Values estimated by a neural network for materials that may not exist (not first-principles results):

compound	symmetry	system	functional	remark	result
K₆MnS₄	#186	-	ML-r2SCAN+rVV10	-	me* 0.41 m_0
C₈H₁₇N₃O₄	#8	-	ML-HSE06	-	estimated band gap 6.37 eV
a-Hf₂In₂O₇ in contact with GaN	-	-	ML-r2SCAN with hybrid band edges	a learned potential made the glass; this method failed a lab check	CBO (insulator − the semiconductor) -0.17 eV
LiMn₄O₈	#8	-	ML-r2SCAN+U, with HSE06's ε∞	-	low-frequency dielectric constant 12.9
amorphous Si₀.₆₁Y₀.₂₃Al₀.₁₆O₀.₄₁₆N₀.₉₂₆	-	-	ML-r2SCAN+rVV10	a learned potential made the glass	per-atom formation energy -1.89 eV per atom
Ba₀.₅Sr₀.₅TiO₃/PbZrO₃ heterojunction, coherently strained to (001)-oriented BaSnO₃	-	-	an ML model of a dielectric-dependent hybrid+SOC	this method failed a lab check	VBO (first layer − the second layer) -0.38 eV
Tl₃La₃ZrS₈	#1	-	ML-HSE06	-	estimated band gap 2.03 eV
Sr₃Sc₄O₉ (101̄7)	#166	from the bulk band edges	ML-HSE06	-	IP 5.05 eV
crystalline W₃Os in contact with a-ZrO₂, with 2 O/nm² at the interface	-	-	ML-r2SCAN	a learned potential made the glass; this method failed a lab check	metal gate effective work function 4.27 eV
Ta3V6Ga2Ru3Rh12	C222	-	ML-r2SCAN	-	estimated band gap 0.00 eV
trigonal CaSb₂O₆ (101̄2)/orthorhombic BaPdS₂ (010) junction, coincidence cell 2	-	-	ML-r2SCAN+rVV10 with HSE06 band edges	-	VBO (film − the substrate) -3.12 eV
monolayer HfS2 on Td-WTe2	-	-	ML-r2SCAN+rVV10 with HSE06 band edges	this method failed a lab check	φBn 0.24 eV
NpSnF6	C2/m	-	ML-r2SCAN+rVV10	-	estimated band gap 1.73 eV
Pd₃Sn	#221	Pd–Sn antisite pair, charge: 0	ML-r2SCAN	-	energy cost of swapping two nearby atoms 1.85 eV
Ge/Si0.875Ge0.125 on Ge0.9Sn0.1(001)	-	-	ML-HSE06+SOC	this method failed a lab check	CBO (second layer − the first layer) -0.62 eV
Y₀.₅Bi₀.₅LuO₃/LaSc₀.₂₅In₀.₇₅O₃ heterojunction, coherently strained to (001)-oriented Sr₀.₅Pb₀.₅ZrO₃	-	-	an ML model of a dielectric-dependent hybrid+SOC	this method failed a lab check	CBO (second layer − the first layer) 0.46 eV
LaGaO₃ (lanthanum gallate)	#62	oxygen vacancy (V(O)) diffusion, ion charge: -2, path: the easiest	ML-HSE06 on a learned potential's paths	-	migration barrier 0.35 eV
Co (101̄0) contact to single-layer GaSe	-	-	ML-r2SCAN+rVV10 with HSE06 band edges	this method failed a lab check	φBn 0.76 eV
Ba5(SbO4)3Cl	P63/m	-	ML-r2SCAN	-	high-frequency dielectric constant 3.21
CuS (copper(II) sulfide)	#194	(101̄2) face	ML-r2SCAN	-	work function Φ 5.41 eV
Ca₂Ag₇	#63	-	ML-r2SCAN	-	free-carrier plasma frequency 4.85 eV
CdW₈Si₁₆P₃₂	#8	-	ML-r2SCAN	-	bulk modulus B0 48.6 GPa
BaBe₂(PO₄)₂	#147	-	ML-r2SCAN	without LO-TO splitting	ω_max(Γ) 1218 cm⁻¹
CaCN₂ (calcium cyanamide)	#2	-	ML-HSE06	-	estimated band gap 4.67 eV